Machine-learning estimates, not calculations

Im-3m Ir3Ge7(100) on a Pm-3m MgPd(100) substrate by estimated r²SCAN+rVV10 -> work of separation per unit area 2.82 J m⁻²
Pm-3m VTc(100) on a C2/m BaBiO3(111) substrate by estimated r²SCAN+rVV10 (remark: this method failed a lab check: work of separation) -> work of separation per unit area 4.05 J m⁻²
P-3m1 MgAl2C2(10-11) on P2/c MgWO4(010) by estimated r²SCAN+rVV10 -> work of separation per unit area 1.12 J m⁻²
Fm-3m Ag(100) on a Fd-3m Ge(110) substrate by estimated r²SCAN+rVV10 (remark: this method failed a lab check: work of separation) -> work of separation per unit area 1.75 J m⁻²
Fm-3m YN(100) on a P4/nmm AgLaOS(001) substrate by estimated r²SCAN+rVV10 -> work of separation per unit area 1.53 J m⁻²
Pm-3m LaMg(110) on P-3m1 Er2O2Se(0001) by estimated r²SCAN+rVV10 (remark: this method failed a lab check: work of separation) -> work of separation per unit area 1.54 J m⁻²
Pm-3m VTc(110) on a Cmc21 WP2(010) substrate by estimated r²SCAN+rVV10 -> work of separation per unit area 3.22 J m⁻²
P-62m Pt2Ge(10-10) on a Fd-3m LaRh2(100) substrate by estimated r²SCAN+rVV10 -> work of separation per unit area 3.38 J m⁻²